Estimates from a network trained on simulations (not simulated directly)

ML-r2SCAN run on Cu₂BAuSeS₂ in Fddd, No. 70 finished: mh* = 0.76 m₀
ML-r2SCAN run on Rb₃Cu₅O₄ in P2₁/c, No. 14 finished: mh* = 9.0 m₀
ML-HSE06 with spin-orbit coupling where it matters, averaged at 300 K, over all directions run on BeSe in P6₃mc, No. 186 finished: HSE06 mean hole effective mass mh* = 0.63 m₀
ML-r²SCAN+U run on In₂ScWO₆ in R3̄, No. 148 finished: mh* = 3.3 m₀
ML-r²SCAN+rVV10 run on C₆H₉ClN₄O₅ in P1̄, No. 2 finished: mh* = 12.1 m₀
ML-r²SCAN+U run on Ba₂SbNbO₆ in I4/mmm, No. 139 finished: mh* = 0.55 m₀
ML-r2SCAN run on KCaGd2ScHfO8 in P-421m finished: mh* = 3.18 m₀
ML-r²SCAN+rVV10 run on (NH₄)₂PaF₇ in P2₁/c, No. 14 finished: mh* = 9.8 m₀
ML-r2SCAN run on Si₂SnPbF₁₂ in Fddd, No. 70 finished: mh* = 4.0 m₀
ML-r2SCAN run on KCoC4O4 in P-4m2 finished: mh* = 16.5 m₀
ML-r²SCAN+rVV10 run on Cs₆OCl₄ in R3̄c, No. 167 finished: mh* = 20.3 m₀
ML-r²SCAN+rVV10 run on Ce₂SeO₂ in P3̄m1, No. 164 finished: mh* = 20.7 m₀
ML-r²SCAN+U+rVV10 run on La₂WSI₅ in I4mm, No. 107 finished: mh* = 2.88 m₀
ML-r2SCAN run on BaMnOS in Pnma finished: mh* = 7.6 m₀
ML-r2SCAN run on Tl₃Te₂SI₉ in P1, No. 1 finished: mh* = 1.51 m₀
ML-r²SCAN+rVV10 run on Li₂Ba₂ThSe₅ in C2/m, No. 12 finished: mh* = 1.24 m₀
ML-r²SCAN+rVV10 run on Zn₂WSe₄ in P4̄2m, No. 111 finished: mh* = 1.24 m₀
ML-r2SCAN run on NiCeF₆ in P2/c, No. 13 finished: mh* = 11.5 m₀
ML-r2SCAN run on PbLuF₅ in C2/c, No. 15 finished: mh* = 4.0 m₀
ML-r2SCAN run on EuBiMo₂O₉ in Pnma, No. 62 finished: mh* = 7.7 m₀
ML-r²SCAN+rVV10 run on Fr2AmF6 in I4/mmm finished: mh* = 20.2 m₀
ML-r2SCAN run on BaSrLaAsO₆ in P1̄, No. 2 finished: mh* = 4.2 m₀
ML-r²SCAN+U run on YHf₃O₃N₃ in R3̄, No. 148 finished: mh* = 1.59 m₀
ML-r²SCAN+rVV10 run on CsI in Pm3̄m, No. 221 finished: mh* = 1.25 m₀
ML-r2SCAN run on PbPt(PSe₄)₂ in C2/m, No. 12 finished: mh* = 1.03 m₀
ML-r2SCAN run on SrCuAlSi2S7 in P31 finished: mh* = 3.6 m₀
ML-r²SCAN+U run on Ba₂NiIrO₆ in P2₁/c, No. 14 finished: mh* = 5.8 m₀
ML-HSE06 with spin-orbit coupling where it matters, averaged at 300 K, over all directions run on FrLi3S2 in C2/m finished: HSE06 mean hole effective mass mh* = 1.47 m₀
ML-r²SCAN+rVV10 run on SrGd₃O₄Cl₃ in I4mm, No. 107 finished: mh* = 2.22 m₀
ML-r²SCAN+rVV10 run on Sr2CaBi6O15 in C2/m finished: mh* = 1.79 m₀
ML-r²SCAN+rVV10 run on K₂Tl₂SnBrF₅ in P2₁/m, No. 11 finished: mh* = 1.70 m₀
ML-r²SCAN+rVV10 run on C₇H₆BNO₃ in P2₁/c, No. 14 finished: mh* = 6.1 m₀